## YF3 (111) (β-YF3 type)–Ti (0001) interface
ML-r2SCAN+rVV10 with HSE06 band edges results
n-type SBH: 3.09 eV

## Ca2AlSi2 (space group P-62m)
ML-r²SCAN results
electrical resistivity at 300 K: 48 μΩ·cm